These calculated values have been blurred a little, so none is exact

We ran approximate HSE06 on a single Ta atom replacing Zr paired with La occupying one Zr site at nearest-neighbour distance in baddeleyite (ZrO2) (remark: the host may rearrange around La_Zr–Ta_Zr(+2)) and found that its transition level above valence band (+2/+1) is -0.28 eV.
We ran approximate HSE06 on a nearest-neighbor pair of Zn substituting for Ga and substitutional Si on the Ga sublattice in wurtzite GaN [P63mc] and found that its binding energy (positive if they attract) (between neutral defects) is 3.72 eV.